Predictions of a model fitted to DFT (not calculations).

[ML-r2SCAN+rVV10] Ce(001) on YTaO4(−111) (M′-fergusonite structure) (remark: this method failed a lab check): interfacial work of adhesion (bounded above by 2γ of the metal) = 1.6 J m-2
[ML-r2SCAN+rVV10] W(110) deposited on Na2O(111) (remark: this method failed a lab check): interfacial work of adhesion (bounded above by 2γ of the metal) = 0.6 J m-2
[ML-r2SCAN+rVV10] Pb(111) on MoO2(010) (tugarinovite structure) (remark: this method failed a lab check): interfacial work of adhesion (bounded above by 2γ of the metal) = 0.5 J m-2
[ML-r2SCAN+rVV10] Al3Sc(111) deposited on NiGe(210) (remark: this method failed a lab check): interfacial work of adhesion (bounded above by 2γ of the metal) = 2.3 J m-2
[ML-r2SCAN+rVV10] Cu3Au(111) on TaB(101) (CrB structure) (remark: this method failed a lab check): interfacial work of adhesion (bounded above by 2γ of the metal) = 3.3 J m-2
[ML-r2SCAN+rVV10] In(101) deposited on IrO2(101) (remark: this method failed a lab check): interfacial work of adhesion (bounded above by 2γ of the metal) = 1.1 J m-2
[ML-r2SCAN+rVV10] CuZn(110) deposited on NiSi(111) (remark: this method failed a lab check): interfacial work of adhesion (bounded above by 2γ of the metal) = 2.9 J m-2
[ML-r2SCAN+rVV10] Pd(001) on B-ended ScB2(11−21) (aluminium diboride structure) (remark: this method failed a lab check): interfacial work of adhesion (bounded above by 2γ of the metal) = 4.4 J m-2
[ML-r2SCAN+rVV10] Pd(111) deposited on N-terminated Ta2N(−12−11) (remark: this method failed a lab check): interfacial work of adhesion (bounded above by 2γ of the metal) = 3.8 J m-2
[ML-r2SCAN+rVV10] Pb(001) on B2O3(01−11) (trigonal boria structure) (remark: this method failed a lab check): interfacial work of adhesion (bounded above by 2γ of the metal) = 0.21 J m-2
[ML-r2SCAN+rVV10] CuAu(101) deposited on Nb2O5(111) (remark: this method failed a lab check): interfacial work of adhesion (bounded above by 2γ of the metal) = 0.8 J m-2
[ML-r2SCAN+rVV10] In(101) on Y-ended YB2(0001) (aluminium diboride structure) (remark: this method failed a lab check): interfacial work of adhesion (bounded above by 2γ of the metal) = 1.0 J m-2